Approximate values from a learned model for possibly hypothetical materials

B–Y–Si–O–N glass (19.8 at.% B, 12.1 at.% Y, 11.2 at.% Si, 30.2 at.% O and 26.7 at.% N) | ML-r2SCAN with HSE06's shift (remark: a learned potential made the glass; this method failed a lab check) | predicted Tauc band gap 4.52 eV
Zr–Si–Ba–O glass (17.7 at.% Zr, 11.7 at.% Si, 6 at.% Ba and 64.7 at.% O) | ML-r2SCAN with HSE06's shift (remark: a learned potential made the glass; this method failed a lab check) | predicted Tauc band gap 5.49 eV